Estimates for ideal, clean interfaces

At the estimated r2SCAN+rVV10 level, ZrRh3 (110) on top of NiS (10-11) shows a work of separation of 2.95 J/m^2.